Sr3Er6Sb2Te4Se24 (P-1) by ML-r²SCAN+rVV10 → bulk modulus 40 GPa
amorphous hafnium scandium yttrium oxide (Hf<sub>0.43</sub>Sc<sub>0.37</sub>Y<sub>0.2</sub>O<sub>1.715</sub>) by ML-r²SCAN with HSE06's shift (remark: a learned potential made the glass; this method failed a lab check) → estimated Tauc gap 5.4 eV
Fe-B-Zr metallic glass (9 at.% B and 6 at.% Zr, balance Fe) by ML-r2SCAN meta-GGA (remark: a learned potential made the glass; the modulus is about 15% above a fully relaxed glass's) → Young's modulus 143 GPa
NH<sub>4</sub>I phase III by ML-r²SCAN+rVV10 → hole mass 1.6 m_e
a-SiSrTiON (27.1 at.% Si, 9.2 at.% Sr, 3.6 at.% Ti, 39.7 at.% O and 20.5 at.% N) by ML-r2SCAN meta-GGA (remark: a learned potential made the glass) → formation energy -2.4 eV/atom
amorphous tungsten indium aluminum oxide (W<sub>0.46</sub>In<sub>0.41</sub>Al<sub>0.13</sub>O<sub>2.19</sub>) by ML-r²SCAN+rVV10 (remark: a learned potential made the glass) → Young's modulus 63 GPa
BaFe<sub>4</sub>Sb<sub>12</sub> (Im-3, #204), (211) facet by ML-r2SCAN meta-GGA → work function 4.3 eV
Nb<sub>5</sub>V<sub>5</sub>Ge<sub>6</sub> (Amm2, #38) by ML-DFT (PBEsol) → phonon-limited resistivity at 300 K 147 μΩ cm
Na6MoN4 (P42/nmc) by ML-r2SCAN meta-GGA → shear modulus 36 GPa
BaO-ended barium zirconate (001) covered by cadmium(0001) by ML-r²SCAN+rVV10 with HSE06 band edges → electron barrier 1.8 eV
Ca3Ge2P4 (P21/c), (100) surface, from the bulk band edges by ML-r2SCAN meta-GGA → ionization energy 4.0 eV
Li3Ge2Bi3Se12 (Imm2) by ML-r²SCAN+rVV10 → shear modulus 16 GPa
GdPu<sub>2</sub>Si<sub>2</sub> (I4/mmm, #139) by ML-DFT (PBEsol) → phonon-limited resistivity at 300 K 107 μΩ cm
Fm-3m gold(100) on Fm-3m barium oxide (100), fit 2 by ML-r²SCAN+rVV10 with HSE06 band edges (remark: this method failed a lab check) → electron barrier 2.2 eV
C<sub>5</sub>H<sub>6</sub>ClCrNPd<sub>3</sub> (Cc, #9) by ML-r²SCAN+rVV10 → energy of formation -0.1 eV/atom
Li<sub>2</sub>TiF<sub>6</sub> (lithium hexafluorotitanate) (P6<sub>3</sub>mc, #186) by ML-r2SCAN meta-GGA → bulk modulus 46 GPa